Approximate values from a learned model for known or invented materials (not calculations):

ML-r2SCAN with HSE06 band edges gives a missing fluorine atom in silicon tetrafluoride (#216) (remark: further charges may be stable) a (0/-) defect level above the top of the valence band of 7.26 eV.
ML-HSE06 predicts that oxygen incorporated on the fluorine sublattice in strontium magnesium fluoride (#36) (remark: further charges may be stable) has a (0/-) defect level above the top of the valence band of 4.29 eV.